Values estimated by a neural network for known or invented materials (not calculations):

Calculations on Ca₃Zn₂O₅ (space group Cmc2₁) with ML-r²SCAN yield a mass per unit volume of 4.05 g/cm3.
With ML-r²SCAN, we obtain for Hf6Re4B5Au18 (space group R3m) a bulk modulus B of 190 GPa.
Calculations on K₂NiPd₂O₆ (space group C2/m) with ML-r²SCAN yield a r2SCAN-calculated gap in the absence of spin-orbit effects of 1.33 eV.
Calculations on Ta8SnSe (space group P42/mmc) with ML-r²SCAN yield a cohesive energy Ec of 7.14 eV atom⁻¹.